Tl2TeO3 (P-1)
functional: ML-r²SCAN+rVV10, averaged at 300 K
mean hole effective mass mh*: 1.90 m0

C10H9ClN4Se (P-1, triclinic)
functional: ML-r²SCAN+rVV10
effective mass (holes): 7.0 m0

LaCuCl4 (C2/c)
functional: ML-r²SCAN+rVV10
effective mass (holes): 7.1 m0

Ca2Zn2As3 (C2/m)
functional: ML-DFT-r2SCAN
effective mass (holes): 0.36 m0